These calculated values have been blurred a little, so none is exact

o-HfO2 (Pca21), substitutional Mg on the Hf site immediately neighbouring one Sr atom in place of a host Hf atom
functional: approximate HSE06
binding energy (positive if they attract) (Mg_Hf(-2) + Sr_Hf(-2) → Mg_Hf–Sr_Hf(-4)): -0.42 eV

wurtzite GaN (P63mc), Ca_Ga-S_N complex
functional: approximate HSE06
binding energy for E_F pinned at mid-gap: 0.38 eV

α-Al2O3, Ga at a site normally held by Al in the first coordination shell of Ge substituting for Al
functional: approximate HSE06
binding energy in the neutral charge state: 0.42 eV

α-quartz SiO2, single Zr atom replacing Si and S occupying one O site on neighbouring sites
functional: approximate HSE06
charge-conserving binding energy for S_O(0) + Zr_Si(-1) → S_O–Zr_Si(-1): 0.45 eV